Ca₃Zr₆O₈ (P-31m), (0001) slab by ML-r²SCAN -> work function 3.18 eV
Ti₁₀V₃Sb₃ (P-62m), (10-12) slab by ML-r²SCAN -> work function 3.81 eV